Estimates for ideal, clean interfaces

compound, functional, work of separation [J/m^2]
film of orthorhombic SrHfO3(010) on tetragonal CaHI(001), estimated r2SCAN+rVV10, 0.4
film of orthorhombic LaInO3(100) on tetragonal BaSrTi2O6(100) [perovskite (110)], estimated r2SCAN+rVV10, 2.5